Machine-learning estimates, not calculations

compound  method  remark  ideal work of separation [J m⁻²]
Pm-3m KHgF3(110) on Pnma SrTa2O6(100)  estimated r²SCAN+rVV10  -  1.02
aluminum arsenate (10-12)/tellurium trioxide (01-12)  estimated r²SCAN+rVV10  -  1.76
AuSn4(010)/pentavanadium trisilicide (110)  estimated r²SCAN+rVV10  -  2.55
HfW2(111)/cobalt monoboride (001)  estimated r²SCAN+rVV10  -  6.05
tetragonal zirconia(101)/tin disulfide (0001)  estimated r²SCAN+rVV10  -  0.47
indium(101)/hexagonal gallium nitride (0001)B  estimated r²SCAN+rVV10  this method failed a lab check: work of separation  2.4
disilicon dinitride oxide (100)/scandium borate (10-11)  estimated r²SCAN+rVV10  -  2.75
niobium tetratelluride (100)/diplatinum silicide (101)  estimated r²SCAN+rVV10  -  1.2
terbium arsenide (100)/ruthenium aluminide (100)  estimated r²SCAN+rVV10  -  4.04
Pm-3m KMgF3(100) on P-4m2 InGaP2(001) [zincblende (100)]  estimated r²SCAN+rVV10  -  0.69
PtAl(100)/TlErS2(0001)  estimated r²SCAN+rVV10  this method failed a lab check: work of separation  0.49
P4/mmm NbRu(110) on Pnma SrZrO3(010)  estimated r²SCAN+rVV10  this method failed a lab check: work of separation  2.29
copper aluminum disulfide (101)/indium germanate (010)  estimated r²SCAN+rVV10  -  0.93
aluminum(111)/strontium fluoride (111)  estimated r²SCAN+rVV10  this method failed a lab check: work of separation  0.46
CaZnF4(001)/Na2HgO2(001)  estimated r²SCAN+rVV10  -  0.43
Pm-3m TbZn(100) on P-421c Pd4Se(001)  estimated r²SCAN+rVV10  -  4.31
hexagonal lanthanum(0001)/ZrIr3(111)  estimated r²SCAN+rVV10  -  3.65
Ni2In3(01-11)/AlInN2(010) [wurtzite (10-10)]  estimated r²SCAN+rVV10  this method failed a lab check: work of separation  1.82
Ca3SnO(110)/strontium titanate (110)  estimated r²SCAN+rVV10  -  1.04
MgAg(110)/praseodymium bromide (11-20)  estimated r²SCAN+rVV10  this method failed a lab check: work of separation  0.36
C2/m Ga2O3(100) on C2/m HgCdO2(11-1)  estimated r²SCAN+rVV10  -  0.8
cubic carbon(100)/GeAsSe(001)  estimated r²SCAN+rVV10  -  0.59
palladium monotelluride (10-10)/AlGaAs2(001) [zincblende (100)]  estimated r²SCAN+rVV10  this method failed a lab check: work of separation  0.75
V3Ge(111)/Sr2Ru3O10(100)  estimated r²SCAN+rVV10  -  3.91